## SiSeS (space group P2₁/c), Co(Si) center
an ML model of the study of a defect (r²SCAN+rVV10, against HSE06's band edges) results
remark: further charges may be stable
ΔE_f of the defect at midgap under optimal growth conditions for its formation: 1.66 eV